Estimates, from a fitted model

Under ambient conditions, ZnBrF has an ML-estimated elastic constant C13 of 23 GPa.